Values estimated by a neural network

a-Ga–O–N (42.3 at.% Ga, 46.2 at.% O and 11.5 at.% N) / an ML model of a learned potential / ρ 4.37 g/cm3
crystalline TiBaC2 on amorphous Al2O3 / ML-r²SCAN (remark: a learned potential made the glass) / rigid work of separation 2.24 J/m²
FeO₄ (Pnnm, no. 58), O/Fe site exchange, charge: 0 / ML-r²SCAN / site-exchange energy for two neighboring atoms 2.80 eV
Ra₂NbN₃ (Cmme, no. 67) / ML-r²SCAN / conduction-band effective mass 0.56 m0
BaAgCl₄ (Cmc2₁, no. 36), neutral Cl monovacancy, Cl-rich / ML-r2SCAN+rVV10 / energy of formation 0.77 eV
Hf₅Se₄ (I4/m, no. 87), (110)-oriented surface / ML-RPBE / ΔE_ads(OH) at the RPBE level -1.32 eV
amorphous Sb13Si6Ge2S79 / ML-HSE (remark: a learned potential made the glass) / predicted band gap (tail states excluded) 2.50 eV
Gd₃CdAlS₇ (P3̄m1, no. 164) / ML-HSE / high-frequency dielectric constant ε∞ 6.03